BiZn$_{4}$K$_{6}$AsO$_{12}$ (P-1) by ML-r2SCAN + spin-orbit coupling -> r²SCAN bandgap including SOC 1.54 eV
GaNa$_{3}$K$_{6}$Sb$_{4}$(10-10) surface (P6$_{3}$/mmc) by ML-r2SCAN+rVV10 -> half the trace of the surface stress tensor (tensile positive) 0.00 N/m
RaH$_{4}$P$_{2}$O$_{4}$ (C222$_{1}$) by ML-HSE06 -> R (below E$_{g}$) 0.0541
MgCa$_{2}$Te$_{4}$ (P-4m2) by ML-r2SCAN+rVV10 -> reflectance at 633 nm 22.8 %